Machine-learning estimates, not calculations

hexagonal Be(10-10)/cubic Fe4N(110) interface
functional: ML-predicted r2SCAN+rVV10
work per unit area to separate the interface into two free surfaces: 4.1 J/m2

cubic Mo3Ga(111)/rhombohedral RbHoO2(0001) interface
functional: ML-predicted r2SCAN+rVV10
remark: this method failed a lab check: work of separation
work per unit area to separate the interface into two free surfaces: 0.54 J/m2

Ca(001) on Mo2C(101) (ζ-Fe2N structure)
functional: ML-predicted r2SCAN+rVV10
remark: this method has passed no lab check, and failed one on pairs that react
reversible work per unit area to separate the interface into two free surfaces: 2.28 J/m2

α-Pt2Si(112)/orthorhombic PdSe2(001) interface
functional: ML-predicted r2SCAN+rVV10
remark: this method failed a lab check: work of separation
work per unit area to separate the interface into two free surfaces: 1.07 J/m2

orthorhombic ZrSi(010)/CsCl-type NdCd(100) interface
functional: ML-predicted r2SCAN+rVV10
work per unit area to separate the interface into two free surfaces: 2.89 J/m2

lithiophosphate-structured Li3PO4(010) with a Zn(0001) overlayer
functional: ML-predicted r2SCAN+rVV10
remark: this method failed a lab check: a work of adhesion's change between two substrates
reversible work per unit area to separate the interface into two free surfaces: 0.46 J/m2

cubic LaZn(100)/hexagonal ScB2(0001) interface
functional: ML-predicted r2SCAN+rVV10
work per unit area to separate the interface into two free surfaces: 4.48 J/m2

fluorite-structured NiSi2(110) with an Y(0001) overlayer
functional: ML-predicted r2SCAN+rVV10
remark: this method has passed no lab check, and failed one on pairs that react
reversible work per unit area to separate the interface into two free surfaces: 3.23 J/m2

cubic YbHg(111)/cubic BaF2(111) interface
functional: ML-predicted r2SCAN+rVV10
remark: this method failed a lab check: work of separation
work per unit area to separate the interface into two free surfaces: 0.88 J/m2

I4/mmm Gd2BiO2(001) on Im-3m W(111)
functional: ML-predicted r2SCAN+rVV10
work per unit area to separate the interface into two free surfaces: 3.3 J/m2

α-Ge3N4(10-10)/cubic Rb2Te(110) interface
functional: ML-predicted r2SCAN+rVV10
work per unit area to separate the interface into two free surfaces: 1.32 J/m2

I4/m Hf5Te4(110) on Pnnm RuSb2(010)
functional: ML-predicted r2SCAN+rVV10
remark: this method failed a lab check: work of separation
work per unit area to separate the interface into two free surfaces: 0.93 J/m2

tetragonal Ti5Si4(001)/rhombohedral AgScO2(01-12) interface
functional: ML-predicted r2SCAN+rVV10
remark: this method failed a lab check: work of separation
work per unit area to separate the interface into two free surfaces: 2.33 J/m2

CuAl2-structured Ni2B(112) with an Ir(001) overlayer
functional: ML-predicted r2SCAN+rVV10
remark: this method has passed no lab check, and failed one on pairs that react
reversible work per unit area to separate the interface into two free surfaces: 4.91 J/m2

Si-terminated 312 MAX-structured Ti3SiC2(0001) with a Re(0001) overlayer
functional: ML-predicted r2SCAN+rVV10
remark: this method has passed no lab check, and failed one on pairs that react
reversible work per unit area to separate the interface into two free surfaces: 4.56 J/m2

cubic PtAl(111)/rhombohedral RbDyO2(0001) interface
functional: ML-predicted r2SCAN+rVV10
remark: this method failed a lab check: work of separation
work per unit area to separate the interface into two free surfaces: 0.63 J/m2

tetragonal La2O2Te(103)/β-BaCu4S3(011) interface
functional: ML-predicted r2SCAN+rVV10
work per unit area to separate the interface into two free surfaces: 1.1 J/m2

tetragonal Zr2Si(101)/hexagonal ZnO(10-10) interface
functional: ML-predicted r2SCAN+rVV10
remark: this method failed a lab check: work of separation
work per unit area to separate the interface into two free surfaces: 2.49 J/m2

cubic ScAl3(110)/hexagonal Mn5Ge3(10-10) interface
functional: ML-predicted r2SCAN+rVV10
work per unit area to separate the interface into two free surfaces: 2.56 J/m2

Fm-3m Ir2P(110) on Fd-3m LaRh2(110)
functional: ML-predicted r2SCAN+rVV10
work per unit area to separate the interface into two free surfaces: 3.77 J/m2

Pnma PtSi(100) on Pnma Sn2S3(001)
functional: ML-predicted r2SCAN+rVV10
remark: this method failed a lab check: work of separation
work per unit area to separate the interface into two free surfaces: 0.95 J/m2

tetragonal TiAl(101)/ε-GaSe(0001) interface
functional: ML-predicted r2SCAN+rVV10
remark: this method failed a lab check: work of separation
work per unit area to separate the interface into two free surfaces: 0.66 J/m2

cubic ZrMo2(110)/cubic AcH2(110) interface
functional: ML-predicted r2SCAN+rVV10
work per unit area to separate the interface into two free surfaces: 2.27 J/m2

fluorite-structured CdF2(110) with a Pd(111) overlayer
functional: ML-predicted r2SCAN+rVV10
remark: this method failed a lab check: a work of adhesion's change between two substrates
reversible work per unit area to separate the interface into two free surfaces: 1.1 J/m2

B-terminated aluminium diboride-structured ZrB2(0001) with a V(110) overlayer
functional: ML-predicted r2SCAN+rVV10
remark: this method has passed no lab check, and failed one on pairs that react
reversible work per unit area to separate the interface into two free surfaces: 6.8 J/m2

hexagonal LiPd(0001)/hexagonal NbB2(0001) interface
functional: ML-predicted r2SCAN+rVV10
work per unit area to separate the interface into two free surfaces: 4.14 J/m2

Ti-terminated 211 MAX-structured Ti2AlN(0001) with a Ce(111) overlayer
functional: ML-predicted r2SCAN+rVV10
remark: this method has passed no lab check, and failed one on pairs that react
reversible work per unit area to separate the interface into two free surfaces: 3.06 J/m2

SiC(11−20) (4H type) with a Ni(111) overlayer
functional: ML-predicted r2SCAN+rVV10
remark: this method failed its lab check
reversible work per unit area to separate the interface into two free surfaces: 3.65 J/m2

B-type pentoxide-structured Nb2O5(111) with a Ce(001) overlayer
functional: ML-predicted r2SCAN+rVV10
remark: this method failed a lab check: a work of adhesion's change between two substrates
reversible work per unit area to separate the interface into two free surfaces: 2.64 J/m2

antiperovskite Ti3InN(100)/orthorhombic AuSn4(110) interface
functional: ML-predicted r2SCAN+rVV10
work per unit area to separate the interface into two free surfaces: 2.31 J/m2

I4/m Ti5Te4(100) on Fd-3m C(110)
functional: ML-predicted r2SCAN+rVV10
remark: this method failed a lab check: work of separation
work per unit area to separate the interface into two free surfaces: 1.86 J/m2

cubic Fe(110)/cubic Mo3Si(110) interface
functional: ML-predicted r2SCAN+rVV10
work per unit area to separate the interface into two free surfaces: 4.78 J/m2